| formula | space group | system | theory | remark | result |
|---|---|---|---|---|---|
| Fm-3m Au(110) on P63/mmc LiO(11-20) | - | - | ML-r2SCAN+rVV10 with HSE06 band edges | this method failed a lab check | n-SBH 2.14 eV |
| YTa3(PO4)6 | R3 | - | ML-r2SCAN meta-GGA | - | shear elastic modulus 40.7 GPa |
| LiMoF6 | R-3 | - | ML-r2SCAN and HSE06 | - | low-frequency dielectric constant 6.19 |
| Ce2Lu10Pt3Al2Sn7O42 | P-3m1 | - | ML-r2SCAN meta-GGA | - | formation energy -2.76 eV/atom |
| CoMoSe4 | Cm | - | ML-r2SCAN+rVV10 | - | shear elastic modulus 25.6 GPa |
| Sc2Mo21B6 | Fm-3m | neutral Va(B) defect, under boron-rich conditions | ML-r2SCAN meta-GGA | - | ΔE_f 2.67 eV |
| HfTi2Ni9 | R-3m | (11-23) surface | an ML model of the study of adsorption in HSE06+D4 (starting from r2SCAN's structures) | - | N* adsorption energy ΔE_ads (hybrid DFT, HSE06+D4) -0.99 eV |
| Ba6N3H2I | P-3m1 | - | ML-r2SCAN meta-GGA | - | electron effective mass m* 0.82 m_0 |
| MnTcO3 | R3c | - | ML-r2SCAN meta-GGA | - | low-frequency dielectric constant 23.4 |
| β′-TaRu (110)/enargite Cu3AsS4 (110) interface | - | - | ML-r2SCAN+rVV10 with HSE06 band edges | this method failed a lab check | n-SBH 0.45 eV |
| I-42d AgAlSe2(101) on Pm-3m NbIr3(100) | - | - | ML-r2SCAN+rVV10 | this method failed a lab check | ideal work of separation 2.51 J/m^2 |
| 1L-MoSSe (S side down) in contact with TaN (100) | - | - | ML-r2SCAN+rVV10 | - | work of adhesion W_adh for rigid separation 1.75 J/m^2 |
| amorphous Si21Sb36Te43 | - | - | ML-r2SCAN+D3 | a learned potential made the glass | E_form 0.06 eV/atom |
| amorphous Ge54Ta30Al16 oxynitride with 17% N | - | - | ML-r2SCAN meta-GGA | a learned potential made the glass | E_form -2.20 eV/atom |
| Ba4CaI3O12 | R-3m | - | ML-r2SCAN meta-GGA | - | ħω_p 1.06 eV |
| Tl5NpS4 | I4/mcm | - | ML-r2SCAN+rVV10 | - | formation energy -0.81 eV/atom |